Estimated by a model fitted to DFT

| compound | symmetry | system | functional | remark | result |
|---|---|---|---|---|---|
| bulk 2H-MoS2 | - | Mn occupying one Mo site and Ag substituting for Mo side by side | ML-predicted HSE06 | shallow levels aren't counted | transition level for -1/-2 relative to the VBM 1.02 eV |
| 4H-SiC | - | As substituting for Si in the first coordination shell of Al occupying one C site | ML-predicted HSE06 | shallow levels aren't counted | transition level above valence band (+1/0) 0.91 eV |
| Hf0.5Zr0.5O2 in hafnia's polar orthorhombic form, with Hf and Zr in alternate (001) planes | - | In at a site normally held by Zr paired with the F-on-O substitution at nearest-neighbour distance | ML-HSE06 | shallow levels aren't counted | transition level for 0/-2 relative to the VBM 5.17 eV |
| monoclinic HfO2 | - | Ag on Hf's site next to C on O's site | ML-HSE06 | shallow levels aren't counted | ε(-1/-2) referenced to the valence band edge 3.76 eV |
| β-Si3N4 | - | extra, interstitial Mn atom beside substitutional Ge on the Si sublattice | ML-predicted HSE06 | shallow levels aren't counted | +1/0 ionization level above the VBM 3.03 eV |
| HfSiO4 | I41/amd | Sn at a site normally held by Hf immediately neighbouring a vacancy on the Hf sublattice | ML-predicted HSE06 | shallow levels aren't counted | location of ε(+1/0) above the valence band edge 0.91 eV |
| β-Ga$_2$O$_3$ | C2/m | defect pair of the vanadium interstitial and a native Ga interstitial | ML-HSE | shallow levels aren't counted | ε(5+/4+) − E$_v$ 2.45 eV |
| corundum (Al2O3) | - | Fe on the Al sublattice directly beside substitutional F on the O site | ML-predicted HSE06 | shallow levels aren't counted | ε(+2/+1) referenced to the valence band edge 0.63 eV |